Q: What does ML-r²SCAN give for CaCu3Ru4O12 in No. 204?
A: The plasma frequency ωp is 2.28 eV.

Task: estimate the ML-HSE result for Rb2CdSiTe2Se2 in Fmm2 (remark: without LO-TO splitting).
Answer: top zone-centre optical mode 401 1/cm

Task: estimate the ML-r2SCAN+rVV10 result for the interface between palladium(111) and zinc tungstate (010) (remark: this method failed a lab check).
Answer: work of interfacial separation per unit area 0.99 J m⁻²

Q: What does ML-r2SCAN+rVV10 with HSE06 band edges give for silver indium selenide (110)/xenon(111)?
A: The valence-band edge of AgInSe2 above that of Xe is 2.40 eV.

Q: What does ML-r²SCAN give for the (2 0 1) surface plane of Ce2In2BiS7 in No. 55?
A: The WF is 4.40 eV.

Task: estimate the ML-r2SCAN+rVV10 result for the interface between titanium(0001) and potassium tantalate (110) (remark: this method failed a lab check).
Answer: work of interfacial separation per unit area 2.58 J m⁻²

Q: What does ML-r2SCAN+rVV10 give for Ra2SiSb4 in No. 160 (remark: without LO-TO splitting)?
A: The top zone-centre optical mode is 297 1/cm.

Q: What does ML-r²SCAN give for BaMg2Cl6 in No. 162?
A: The shear modulus is 12.5 GPa.

Q: What does an ML model of a dielectric-dependent hybrid+SOC give for the sodium antimonate/NaTaxNb1−xO3 (x = 0.5) heterojunction on a (001) K0.5Ag0.5NbO3 substrate (remark: this method failed a lab check)?
A: The valence-band edge of NaSbO3 above that of NaTa0.5Nb0.5O3 is -0.50 eV.

Q: What does ML-r2SCAN+rVV10 give for the (2 0 -1) surface plane of Ca7Mg5HgAs4Se7 in No. 12?
A: The surface energy is 0.62 J m⁻².

Q: What does ML-r2SCAN+U give for the (010) surface of LaWO4 in Cmmm?
A: The IP is 4.57 eV.

Q: What does ML-r2SCAN+rVV10 give for amorphous Sc27S73 (remark: a learned potential made the glass)?
A: The Young's modulus E is 37.7 GPa.

Q: What does ML-r2SCAN+rVV10 with HSE06 band edges give for Fm-3m Rb2PbCl6(100) on Pnma LaYO3(100)?
A: The valence-band edge of Rb2PbCl6 above that of LaYO3 is -1.13 eV.

Task: estimate the ML-HSE result for YAlV2O6 in No. 1.
Answer: high-frequency dielectric constant ε∞ 4.37

Q: What does ML-r²SCAN give for the (10-12) surface plane of Sc3MgPt2 in No. 164?
A: The surface energy is 1.27 J m⁻².

Q: What does ML-r2SCAN+rVV10, without spin-orbit coupling, over all directions give for Mg4Cd2SeS5 in No. 156?
A: The average electron effective mass is 0.254 m0.

Task: estimate the ML-r²SCAN result for Sn3Pb on amorphous Al2O3 (remark: a learned potential made the glass).
Answer: rigid work of separation 0.35 J m⁻²

Q: What does ML-r²SCAN give for Gd2ZrCrPd2Se4S4 in No. 8?
A: The hole eff. mass is 1.18 m0.

Task: estimate the ML-r2SCAN, without spin-orbit coupling, over all directions result for Ca5Sn12Se8O45 in No. 150.
Answer: average electron effective mass 0.61 m0

Q: What does ML-HSE give for a bismuth vacancy defect in Hf2ZrPdBi2 in No. 122 (remark: further charges may be stable)?
A: The ε(+1/0) − Ev is 0.42 eV.

Task: estimate the ML-r2SCAN+rVV10 result for Cs2Rb3NaBr6 in No. 12.
Answer: E_form -1.96 eV atom⁻¹

Task: estimate the ML-r2SCAN+rVV10 result for BL FeC2S4 (remark: this method failed a lab check).
Answer: separation work 0.260 J m⁻²

Q: What does ML-r2SCAN+rVV10 give for the BaMoO3(111)/magnesium aluminate (111) interface (remark: this method failed a lab check)?
A: The interface separation energy is 3.61 J m⁻².

Task: estimate the ML-r2SCAN and HSE06 result for Y4MnOTe6 in No. 186.
Answer: static relative permittivity 22.3

Q: What does ML-r2SCAN+rVV10 with HSE06 band edges give for Sr3P2O8(01-12)/barium stannate (110)?
A: The valence-band edge of Sr3P2O8 above that of BaSnO3 is -0.08 eV.

Task: estimate the ML-r²SCAN result for a-Al0.67Ge0.33O1.665 (remark: a learned potential made the glass).
Answer: static dielectric constant 8.8

Task: estimate the ML-r2SCAN+rVV10 result for a-Si0.75Nb0.21La0.04O2.085 (remark: a learned potential made the glass).
Answer: energy of formation from the elements -2.97 eV atom⁻¹

Task: estimate the ML-r²SCAN result for ScCu2Sb2 in P-3m1.
Answer: E_form -0.40 eV atom⁻¹

Task: estimate the ML-r2SCAN+rVV10 with HSE06 band edges result for a niobium nitride (100) contact to single-layer tin monoxide (remark: this method failed a lab check).
Answer: n-type barrier height 1.36 eV

Task: estimate the ML-r2SCAN+rVV10 with HSE06 band edges result for thorium monotelluride (110)/aluminum arsenide (110) (remark: this method failed a lab check).
Answer: n-type barrier height 0.68 eV

Q: What does ML-r²SCAN give for a-Ta0.55Si0.3Nb0.08Mg0.07O2.245 (remark: a learned potential made the glass)?
A: The static dielectric constant is 12.2.

Q: What does ML-r2SCAN+rVV10 give for LiGa(NH2)4 in No. 14?
A: The shear modulus is 8.2 GPa.